ML-r2SCAN+rVV10 with HSE06 band edges predicts that Fdd2 TiP2S6(110) on Pca21 HfO2(110), fit 3 has a valence offset (film less substrate) of 0.89 eV.
ML-r2SCAN+rVV10 with HSE06 band edges gives cubic Sc2O3(100) covered by trigonal MgAl2C2(10-11) a valence offset (film less substrate) of 3.54 eV.
ML-r2SCAN+rVV10 gives monoclinic Y6IrCl10 (C2/c, no. 15) a formation energy of -2.28 eV/atom.
ML-r2SCAN and r2SCAN+rVV10 predicts that triclinic C12H19NNiSi (P-1, no. 2) has a static dielectric constant of 3.65.
ML-r2SCAN+rVV10 predicts that two-layer In3GeTe6 (remark: this method failed a lab check) has a work of separation of 0.299 J/m².
ML-r2SCAN+rVV10 gives a-Se0.67Ga0.17Te0.16 (remark: a learned potential made the glass) a Young's modulus of 19.3 GPa.
an ML model of a dielectric-dependent hybrid+SOC gives the SrHfO3/CaZrxTi1−xO3 (x = 0.75) interface, strained to BiInO3 (001) (remark: this method failed a lab check) an electron barrier from the first layer into the second of -1.47 eV.
ML-r2SCAN, quasi-harmonic to first order gives hexagonal LaRh6B4 (P6/mmm, no. 191) a mean linear thermal expansion at 300 K by r2SCAN of 7.6 10⁻⁶/K.
ML-HSE06 predicts that Sr2ZnWO6 (P21/c) has a predicted band gap of 4.60 eV.
ML-r²SCAN gives trigonal ZnHfP2 (P3m1, no. 156) a predicted band gap of 0.06 eV.
ML-r²SCAN gives Lu2Ti3MnO11 (Pm) a mean electron effective mass of 3.8 m_e.
ML-HSE06 predicts that Ir_P in monoclinic Ca3Ga2P4 (C2/c, no. 15) (remark: further charges may be stable) has a transition level above valence band (0/-1) of 0.60 eV.